ScInTeS2 in C2/m by ML-r2SCAN+rVV10 -> elastic constant C12 23 GPa
VFe2Pt3 in P4/mmm by ML-r2SCAN -> elastic constant C12 77 GPa